# Predictions of a model fitted to DFT for known or invented materials (not first-principles results)

When Gd4Si3S12 (P21/c) is calculated with ML-r2SCAN+D4, the shear modulus of elasticity is 25.8 GPa.
We ran ML-r2SCAN on Y6Hf5Mg3Al14As9Ir (P4mm) and found that its shear modulus of elasticity is 61 GPa.
We ran ML-r2SCAN+rVV10 on ScAsSb (Immm) and found that its shear modulus of elasticity is 47.0 GPa.
We ran ML-r2SCAN on Ru3Ir3I2Br2 (P4mm) and found that its shear modulus of elasticity is 25.8 GPa.
When Sn4Pd2CdCaO12 (Pmmm) is calculated with ML-r2SCAN+rVV10, the shear modulus of elasticity is 80 GPa.
When In2Mg6SiTe2P6 (Imm2) is calculated with ML-r2SCAN+rVV10, the shear modulus of elasticity is 24.5 GPa.
We ran ML-r2SCAN+rVV10 on SrBaGeSe2S2 (Ibam) and found that its shear modulus of elasticity is 17.8 GPa.
When Be2Ru3NiZr6O2 (P4mm) is calculated with ML-r2SCAN, the shear modulus of elasticity is 89 GPa.